1. TiN(001) on an YPO$_{4}$(100) substrate: ML-r2SCAN+rVV10 with HSE06 band edges Φ$_{Bn}$ 2.50 eV
2. Zn(0001) on CaWO4(001) (scheelite structure): ML-r2SCAN+rVV10 with HSE06 band edges Φ$_{Bn}$ 1.05 eV
3. CuAu(101) on a La-ended La$_{2}$SiO$_{5}$(010) substrate: ML-r2SCAN+rVV10 with HSE06 band edges Φ$_{Bn}$ 2.86 eV
4. CuPd(110) on a SnO$_{2}$(101) substrate: ML-r2SCAN+rVV10 with HSE06 band edges Φ$_{Bn}$ 0.17 eV
5. Ga(010) on SnO2(110) (rutile structure): ML-r2SCAN+rVV10 with HSE06 band edges Φ$_{Bn}$ -0.38 eV
6. CuAu(101) on Cu2O(111) (cuprite structure): ML-r2SCAN+rVV10 with HSE06 band edges Φ$_{Bn}$ 1.08 eV
7. Tl(0001) on KCl(110) (rock salt structure): ML-r2SCAN+rVV10 with HSE06 band edges Φ$_{Bn}$ 2.48 eV
8. Pb(111) on a LiCl(110) substrate: ML-r2SCAN+rVV10 with HSE06 band edges Φ$_{Bn}$ 3.79 eV
9. Co(0001) on a ZrSiO$_{4}$(100) substrate: ML-r2SCAN+rVV10 with HSE06 band edges Φ$_{Bn}$ 2.13 eV
10. Ir(001) on a Hf-ended SrHfO$_{3}$(101) substrate: ML-r2SCAN+rVV10 with HSE06 band edges Φ$_{Bn}$ 3.14 eV
11. Re(0001) on a LiYF$_{4}$(112) substrate: ML-r2SCAN+rVV10 with HSE06 band edges Φ$_{Bn}$ 4.15 eV
12. Co(0001) on a SrSnO$_{3}$(001) substrate: ML-r2SCAN+rVV10 with HSE06 band edges Φ$_{Bn}$ 0.19 eV
13. Ir(001) on a ZnAl$_{2}$O$_{4}$(001) substrate: ML-r2SCAN+rVV10 with HSE06 band edges Φ$_{Bn}$ 3.04 eV
14. Cd(0001) on a CeO$_{2}$(111) substrate: ML-r2SCAN+rVV10 with HSE06 band edges Φ$_{Bn}$ 0.84 eV
15. K(110) on a baddeleyite-structured HfO$_{2}$(−111) substrate: ML-r2SCAN+rVV10 with HSE06 band edges Φ$_{Bn}$ 0.71 eV
16. Cr(110) on a β-gallia-structured Ga$_{2}$O$_{3}$(100) substrate: ML-r2SCAN+rVV10 with HSE06 band edges Φ$_{Bn}$ 0.16 eV
17. Rh(001) on a CaTiO$_{3}$(001) substrate: ML-r2SCAN+rVV10 with HSE06 band edges Φ$_{Bn}$ 0.55 eV
18. Pb(001) on CaCO3(10−14) (calcite structure): ML-r2SCAN+rVV10 with HSE06 band edges Φ$_{Bn}$ 3.50 eV
19. Cu(001) on a LiNbO$_{3}$(11−20) substrate: ML-r2SCAN+rVV10 with HSE06 band edges Φ$_{Bn}$ 0.78 eV
20. Y(0001) on an YF$_{3}$(010) substrate: ML-r2SCAN+rVV10 with HSE06 band edges Φ$_{Bn}$ 2.55 eV
21. Tl(0001) on a rutile-structured GeO$_{2}$(110) substrate: ML-r2SCAN+rVV10 with HSE06 band edges Φ$_{Bn}$ 0.34 eV
22. Pd(001) on a CaWO$_{4}$(001) substrate: ML-r2SCAN+rVV10 with HSE06 band edges Φ$_{Bn}$ 1.73 eV
23. Au(111) on a GaN(11−20) substrate: ML-r2SCAN+rVV10 with HSE06 band edges Φ$_{Bn}$ 1.45 eV
24. Au(001) on a CaWO$_{4}$(001) substrate: ML-r2SCAN+rVV10 with HSE06 band edges Φ$_{Bn}$ 1.71 eV
25. CuAu(101) on a BaWO$_{4}$(101) substrate: ML-r2SCAN+rVV10 with HSE06 band edges Φ$_{Bn}$ 3.14 eV
26. Sb(0001) on a KBr(001) substrate: ML-r2SCAN+rVV10 with HSE06 band edges Φ$_{Bn}$ 3.12 eV
27. TiN(001) on an Y$_{2}$SiO$_{5}$(001) substrate: ML-r2SCAN+rVV10 with HSE06 band edges Φ$_{Bn}$ 2.25 eV
28. Hf(0001) on a KBr(001) substrate: ML-r2SCAN+rVV10 with HSE06 band edges Φ$_{Bn}$ 1.40 eV
29. Ag(001) on a NaTaO$_{3}$(001) substrate: ML-r2SCAN+rVV10 with HSE06 band edges Φ$_{Bn}$ 0.21 eV
30. Bi(0001) on Y2SiO5(−111) (X2 oxyorthosilicate structure): ML-r2SCAN+rVV10 with HSE06 band edges Φ$_{Bn}$ 3.33 eV
31. Re(0001) on an YAlO$_{3}$(010) substrate: ML-r2SCAN+rVV10 with HSE06 band edges Φ$_{Bn}$ 3.85 eV
32. Co(0001) on a Li$_{2}$O(110) substrate: ML-r2SCAN+rVV10 with HSE06 band edges Φ$_{Bn}$ 3.47 eV